Estimates for ideal, clean interfaces

Pnma SrRuO3(010) on Im-3m Mo(100) | ML-predicted r2SCAN+rVV10 | work of separation W_sep: 4.6 J/m^2